Read every value below as a machine-learned estimate of what the stated method would give, not as a calculation or measurement. Some random noise has been added.

This section concerns substitutional Zn on the Si site at the interface between Sn (white tin) and Si(001) (remark: an idealized interface), whose segregation energy in surrogate r2SCAN is -1.6 eV.
With the surrogate r2SCAN functional, the dopant segregation energy (positive if the dopant prefers the semiconductor interior to every interface site) for substitutional Bi located at the SiGe(110)/TiAl boundary (remark: an idealized interface) works out to -1.2 eV.
With exchange and correlation described by surrogate r2SCAN, the interface segregation energy (referenced to the dopant inside the semiconductor, negative if the best interface site attracts it) for a substitutional P atom at the interface of Mg (hcp) on Si(111) (remark: an idealized interface) is -0.9 eV.
The surrogate r2SCAN dopant segregation energy for the Zr interstitial at the buried interface of ZrGe-covered SiGe(001) (remark: an idealized interface) is -2.7 eV.
What does surrogate r2SCAN give for the solute segregation energy (energy with the dopant at its preferred interface site less that with it in the semiconductor) of Se on a host lattice site at the Hf/SiGe(001) interface (remark: an idealized interface)? -3.7 eV.
Checked the surrogate r2SCAN segregation energy (negative when the best interface site is more stable than a site inside the semiconductor) for the W_i defect sitting between the Er5Si3 film and the Si(111) surface (remark: an idealized interface) and got -2.1 eV.
In the case of the amorphous Mg0.8Al0.2O1.1/Si(001) heterointerface hosting interstitial Zn (remark: an idealized interface; a learned potential made the glass), the dopant segregation energy (best interface site relative to the semiconductor interior, negative if the interface is preferred) from surrogate r2SCAN is -0.6 eV.
Next is amorphous La2O3 on Ge(001) with a substitutional N atom at the interface (remark: an idealized interface; a learned potential made the glass), where surrogate r2SCAN puts the segregation energy per dopant atom at -1.2 eV.
[surrogate r2SCAN] The interface segregation energy for the F interstitial in the interfacial region of Mo/Si(001) (remark: an idealized interface) is -1.09 eV.
In surrogate r2SCAN, the interfacial segregation energy (energy at the preferred interface site, taking the semiconductor interior as zero) associated with the Cu (fcc)/Si(001) interface with Ge occupying one Si site (remark: an idealized interface) is -0.01 eV.
Result for interstitial vanadium where Zr5Ge3 meets Si(001) (remark: an idealized interface), surrogate r2SCAN level, interfacial segregation energy: -2.67 eV.
For the dopant segregation energy (best interface site relative to the semiconductor interior, negative if the interface is preferred) of an interstitial vanadium atom at the buried interface of Re-covered Ge(110) (remark: an idealized interface), surrogate r2SCAN yields about -3.4 eV.
Using surrogate r2SCAN, we find that the segregation energy per dopant atom for an extra Na atom between lattice sites at the junction of Ba (bcc) and Si(001) (remark: an idealized interface) is -1.3 eV.
In surrogate r2SCAN, the best-site segregation energy (interface minus semiconductor interior) associated with a single C atom replacing Si at the buried interface of Nb3Ga2-covered Si(110) (remark: an idealized interface) is about -0.33 eV.
The table lists the surrogate r2SCAN interface segregation energy (referenced to the dopant inside the semiconductor, negative if the best interface site attracts it) for the Pd_i defect located at the SiGe(001)/Li boundary (remark: an idealized interface) as -1.7 eV.
